Values estimated by a neural network for real and hypothetical materials:

GaScO3 in P63cm, #185, Si at the O position (Si_O), optimal growth conditions for forming the defect
functional: ML-r²SCAN with HSE06 band edges
remark: further charges may be stable
E_form (EF at midgap): 4.25 eV

Al2Te3 in R3, #146, Al self-interstitial (Al_i), optimal growth conditions for forming the defect
functional: ML-r²SCAN with HSE06 band edges
remark: further charges may be stable
E_form (EF at midgap): 1.79 eV